Estimated by a model fitted to DFT

Pm-3m ScAl3(111) on R-3c AlF3(10-11)
functional: ML-r2SCAN+rVV10
remark: this method failed a lab check: work of separation
work of separation: 0.71 J/m²

PdS(101) deposited on DyNiSb(110)
functional: ML-r2SCAN+rVV10
work of separation: 2.27 J/m²